## AgSi2(PO4)3 (space group P-1)
ML-r²SCAN results
mean linear thermal expansion at 300 K: 7 ppm/K

## a-Ge$_{11}$As$_{26}$Se$_{40}$S$_{23}$ (at.%)
an ML model of a learned potential results
density: 3.7 g/cm³

## a-(SiO$_{2}$)$_{0.618}$(Al$_{2}$O$_{3}$)$_{0.263}$(Y$_{2}$O$_{3}$)$_{0.053}$(SrO)$_{0.066}$
ML-r²SCAN results
remark: a learned potential made the glass
formation energy: -3.1 eV/atom

## a-(HfO$_{2}$)$_{0.427}$(ZrO$_{2}$)$_{0.354}$(Al$_{2}$O$_{3}$)$_{0.171}$(Lu$_{2}$O$_{3}$)$_{0.049}$
ML-r²SCAN results
remark: a learned potential made the glass
static dielectric constant: 17

## amorphous Y43Sb39B18 oxynitride with 51% N
ML-r²SCAN results
remark: a learned potential made the glass
static dielectric constant: 21

## PtAl in contact with a-Al$_{2}$O$_{3}$
ML-r²SCAN results
remark: a learned potential made the glass; this method failed a lab check
effective work function: 4.3 eV

## tetragonal CuMnAs (001)/orthorhombic Ta$_{3}$I$_{7}$ (001) contact
ML-r2SCAN+rVV10 with HSE06 band edges results
remark: this method failed a lab check
electron barrier: 0.5 eV

## Cr$_{8}$Te$_{7}$As$_{8}$Se (space group P2$_{1}$2$_{1}$2$_{1}$)
ML-r²SCAN results
electronic permittivity: 18